At the ML-r2SCAN+rVV10 level, the LaN(100) (Fm-3m)/BN(110) (F-43m) interface (remark: this method failed a lab check) shows an ideal work of separation of 0.9 J m⁻².
According to ML-r2SCAN+rVV10, the NdPt$_2$(111) (Fd-3m)/GeTe(111) (Fm-3m) interface (remark: this method failed a lab check) has an ideal work of separation of 2.3 J m⁻².